Surrogate-model predictions

surrogate HSE06 predicts that the first-neighbour pair formed by a single Li interstitial and Ti at a site normally held by In in crystalline InGaZnO4, with Ga and Zn ordered in rows has a complex binding energy with E_F at the valence band's top of -0.25 eV.

estimated HSE06 predicts that Be in place of one Hf atom paired with a Sc_Hf substitution in polar orthorhombic HfO2 has a fixed-charge binding energy (q = 0) of 0.95 eV.

surrogate HSE06 predicts that Te at an O site next to Y on the Al site in α-Al2O3 has a pair binding energy (Te_O(+1) + Y_Al(0) → Te_O–Y_Al(+1)) of 0.65 eV.

ML-HSE06 gives the nearest-neighbour configuration of Se at a site normally held by F and P substituting for Ca in CaF2 (space group Fm-3m) a fixed-charge binding energy (q = 0) of 2.46 eV.

ML-HSE06 gives one O atom in an interstitial position directly beside Zn on the Ga sublattice in 3C-GaP an energy lowering upon pairing, Zn_Ga(-1) + O_i(0) → Zn_Ga–O_i(-1) of 0.03 eV.

ML-HSE06 gives a nearest-neighbor pair of a tungsten atom occupying a gallium site and a Sc_Ga substitution in CuAu-type InGaAs2 (an ordered alloy) a binding energy of the pair in charge state +1 of 0.05 eV.

ML-estimated HSE06 gives the Cd_Ga-Ta_Ga pair in α-GaN a pair binding energy for a Fermi level at the valence band's top of 0.62 eV.

ML-HSE06 hybrid DFT gives vanadium in an interstitial position neighboring interstitial Si in c-elemental silicon a binding energy (positive if they attract) (Si_i(0) + vanadium_i(+1) → Si_i–vanadium_i(+1)) of 2.25 eV.